Crystal  Symmetry  Method  Result
C20H22N8Pd  C2/m  ML-r2SCAN+rVV10  hole effective mass mp* 8 mₑ
RbCr(SO4)2  P-3  ML-r2SCAN+U  hole effective mass mp* 11 mₑ
yttrium oxytungstate  C2/c  ML-r²SCAN  hole effective mass mp* 2.4 mₑ
Zn4MgO5  I-4  ML-r²SCAN  hole effective mass mp* 2.0 mₑ
Sb2Se3O12  R-3  ML-r²SCAN  hole effective mass mp* 6 mₑ
Sn6TiF16  C2/c  ML-r2SCAN+rVV10  hole effective mass mp* 3 mₑ
LiGePaS4  Imma  ML-r2SCAN+rVV10  hole effective mass mp* 0.9 mₑ
C10H14O3Se  P-1  ML-r2SCAN+rVV10  hole effective mass mp* 8 mₑ
W3ZnVLiO13  Fdd2  ML-r2SCAN+rVV10, averaged at 300 K  mean hole effective mass mh* 5 mₑ
VSbS2F6  P-1  ML-r2SCAN+rVV10  hole effective mass mp* 8 mₑ
Sc2Mo3O12  P21/c  ML-r²SCAN  hole effective mass mp* 14 mₑ
BeLi2Se2  Pmmn  ML-r²SCAN  hole effective mass mp* 0.8 mₑ
K5RbH6  C2/m  ML-r²SCAN  hole effective mass mp* 2.3 mₑ
C4H7O3N  Pc  ML-r2SCAN+rVV10  hole effective mass mp* 7 mₑ
UCeTl2S6  Fm-3m  ML-r2SCAN+rVV10  hole effective mass mp* 0.8 mₑ
Sr7Ce7YCr7N29  P21/m  ML-r²SCAN  hole effective mass mp* 3 mₑ
Zr2GeO6  R3  ML-r²SCAN  hole effective mass mp* 4 mₑ
Mg14PtSeO16  Pmmm  ML-r2SCAN+U  hole effective mass mp* 2.0 mₑ
PuRbH2Br8  Cm  ML-r2SCAN+rVV10  hole effective mass mp* 5 mₑ
UTh2La2O10  R-3m  ML-r²SCAN  hole effective mass mp* 2.1 mₑ
MnGa2O5  C2/c  ML-r²SCAN  hole effective mass mp* 3 mₑ
Li2K2SiO4  C2/m  ML-r²SCAN  hole effective mass mp* 5 mₑ
TlLaMo2O8  P21/c  ML-r²SCAN  hole effective mass mp* 3 mₑ
Ga3YSrO7  Cmm2  ML-r2SCAN+rVV10  hole effective mass mp* 4 mₑ